These calculated values have been blurred a little, so none is exact

| crystal | symmetry | system | functional | remark | result |
|---|---|---|---|---|---|
| HfO2 | - | mobile interstitial F, q = +1, monoclinic | approximate r2SCAN | The r2SCAN search in 96 sites also met a path whose top is at only about 1.8 eV; At the highest saddle the closed shell isn't the lowest electronic state; If the spin changes on the way, to 2 unpaired electrons, the barrier in r2SCAN could be as low as 1.86 eV; If the spin changes on the way, to 2 unpaired electrons, the barrier in HSE06 could be as low as 2.31 eV | migration barrier (within the (1 0 0) plane) 1.79 eV |
| monoclinic ZrO2 | P21/c | calcium atom occupying a zirconium site paired with a fluorine interstitial | approximate HSE06 | Ca_Zr–F_i(-1) can rearrange into a lower defect; the host may rearrange around Ca_Zr–F_i(-1); Ca_Zr–F_i can rearrange into a lower defect; the host may rearrange around Ca_Zr(0); F_i can rearrange into a lower defect | energy released by the reaction Ca_Zr(0) + F_i(-1) → Ca_Zr–F_i(-1) 1.56 eV |
| wurtzite GaN | - | nearest-neighbor pair of a V_Ga vacancy and Mg in place of one Ga atom | approximate HSE06 | the host may rearrange around Mg_Ga–v_Ga(+1); Mg_Ga–v_Ga can rearrange into a lower defect | binding energy (positive if they attract) (Mg_Ga(0) + v_Ga(+1) → Mg_Ga–v_Ga(+1)) 1.42 eV |
| β-Ga2O3 | C2/m | Be_Ga-Cl_O pair | approximate HSE06 | - | fixed-charge binding energy for Be_Ga(+1) + Cl_O(+1) → Be_Ga–Cl_O(+2) 0.73 eV |
| α-Al2O3 | - | C_Al-Zn_Al pair | approximate HSE06 | - | 0/-1 thermodynamic level (from VBM) 4.67 eV |
| h-BN | P63/mmc | Al on B's site next to Mg on B's site | approximate HSE06 | Al_B–Mg_B(0) has rearranged away from the named sites | binding energy (positive if they attract) (between neutral defects) 0.88 eV |